Calculated results with some random noise added

Crystal, Space group, System, Functional, Remark, Result
β-Ga2O3, C2/m, Zn on Ga's site next to a vacancy of Ga, approximate HSE06, Zn_Ga–v_Ga(+1) can rearrange into a lower defect; the host may rearrange around Zn_Ga–v_Ga(+1); Zn_Ga–v_Ga can rearrange into a lower defect; v_Ga(+1) can rearrange into a lower defect; the host may rearrange around v_Ga(+1); v_Ga can rearrange into a lower defect, "pairing energy (Zn(Ga)⁰ + Vac(Ga)⁺¹ -> (Zn(Ga)–Vac(Ga))⁺¹, positive if bound) 0.75 eV"
4H-carborundum, -, Si(C)–Al(Si) complex, approximate HSE06, Al_Si–Si_C(+4) may not be converged, transition level (+4/+1) above E_v 0.4 eV
wurtzite ZnO, P63mc, F on O's site next to F on O's site, approximate HSE06, -, "pairing energy (E_F = E_v + E_g/2, positive if bound) 0.03 eV"
c-elemental silicon, -, Sn(Si)–Au(Si) complex, approximate HSE06, -, acceptor level (0/−1) below E_c 0.55 eV
anatase titanium(IV) oxide, -, Vac(Ti)–Vac(O) complex, approximate HSE06, the host may rearrange around v_O–v_Ti(+1); the host may rearrange around v_Ti(-1), "pairing energy (Vac(O)⁺² + Vac(Ti)⁻¹ -> (Vac(O)–Vac(Ti))⁺¹, positive if bound) 0.86 eV"
cassiterite (tin(IV) oxide), -, H(i)–Vac(Sn) complex, approximate HSE06, v_Sn–H_i(+1) can rearrange into a lower defect; the host may rearrange around v_Sn–H_i(+1); v_Sn–H_i can rearrange into a lower defect; v_Sn(0) can rearrange into a lower defect; the host may rearrange around v_Sn(0); v_Sn can rearrange into a lower defect, "pairing energy (Vac(Sn)⁰ + H(i)⁺¹ -> (Vac(Sn)–H(i))⁺¹, positive if bound) 1.69 eV"
wurtzite beryllium monoxide, P63mc, "migration of the platinum interstitial, q=+2", approximate r2SCAN, -, migration barrier for 3D diffusion 1.53 eV
sphalerite-type cadmium(II) telluride, -, Vac(Cd)–I(Te) complex, approximate HSE06, -, "pairing energy (I(Te)⁺¹ + Vac(Cd)⁰ -> (I(Te)–Vac(Cd))⁺¹, positive if bound) 0.07 eV"
carbon, Fd-3m, Vac(C)–Al(C) complex, approximate HSE06, -, acceptor level (0/−1) above E_v 1.3 eV
alpha-quartz silicon(IV) oxide, P3221, N(O)–Hf(Si) complex, approximate HSE06, -, "pairing energy (Hf(Si)⁰ + N(O)⁺¹ + h⁺ -> (Hf(Si)–N(O))⁺², positive if bound) 1.12 eV"
HfZrO4, Pc, "Si migration by the interstitial mechanism, ordered ferroelectric, charge +4", approximate r2SCAN, -, migration barrier along [1 0 0] 1.77 eV
θ-aluminium oxide, C2/m, "Vac(O)-mediated S(O) diffusion, q=0", approximate r2SCAN, At the highest saddle the closed shell isn't the lowest electronic state, migration barrier along [0 1 0] 3.93 eV
m-hafnium dioxide, -, Ta(Hf)–Sn(Hf) complex, approximate HSE06, some electrons of Sn_Hf–Ta_Hf(-2) may be the host's own; some electrons of Sn_Hf–Ta_Hf(-3) may be the host's own, triple acceptor level (−2/−3) above E_v 5.82 eV
diamond-cubic germanium, Fd-3m, Li(i)–C(Ge) complex, approximate HSE06, -, "pairing energy (C(Ge)⁰ + Li(i)⁺¹ -> (C(Ge)–Li(i))⁺¹, positive if bound) 0.11 eV"
cubic yttrium(III) oxide, Ia-3, N(O)–Ca(Y) complex, approximate HSE06, -, transition level (+1/−1) above E_v 1.83 eV
2H-WSe2, P63/mmc, O on Se's site next to a vacancy of W, approximate HSE06, -, "pairing energy (O(Se)⁰ + Vac(W)⁰ -> (O(Se)–Vac(W))⁰, positive if bound) 0.88 eV"
wurtzite gallium mononitride, -, N(i)–Ge(Ga) complex, approximate HSE06, -, "pairing energy (neutral defects, positive if bound) 2.03 eV"
orthorhombic disilicon dinitride oxide, Cmc21, "migration of the zirconium interstitial, q=+2, unpaired electrons: 2", approximate HSE06, -, migration barrier along [0 0 1] 1.35 eV
fcc nickel, Fm-3m, Vac(Ni)-mediated Cu(Ni) diffusion, approximate r2SCAN, -, migration barrier for 3D diffusion 1.24 eV
tetragonal SrTiO3, I4/mcm, Mg on Ti's site next to a vacancy of Sr, approximate HSE06, "sensitive to the host's soft mode; the perfect host can distort, which the reference lacks; the host may rearrange around Mg_Ti–v_Sr(0); Mg_Ti–v_Sr(-4) may not be converged", transition level (0/−4) above E_v 0.87 eV
zinc-blende gallium monoarsenide, -, Si(As)–Si(As) complex, approximate HSE06, -, "pairing energy (neutral defects, positive if bound) -0.24 eV"
cuprite (dicopper oxide), -, Cl(O)–Cl(O) complex, approximate HSE06, the host may rearrange around Cl_O(-1), "pairing energy (Cl(O)⁻¹ + Cl(O)⁻¹ -> (Cl(O)–Cl(O))⁻², positive if bound) 0.64 eV"
zircon-type ZrSiO4, I41/amd, "migration of the chlorine interstitial, q=-1", approximate r2SCAN, "In r2SCAN a form with the displaced host atom further from the guest, or the host further rearranged, lies up to 0.5 eV below the lowest compact form", migration barrier along [0 0 1] 0.35 eV
zinc-blende ZnS, F-43m, Cl on S's site next to interstitial H, approximate HSE06, Cl_S–H_i(+2) is lower with its parts further apart, "pairing energy (Cl(S)⁺¹ + H(i)⁺¹ -> (Cl(S)–H(i))⁺², positive if bound) -0.65 eV"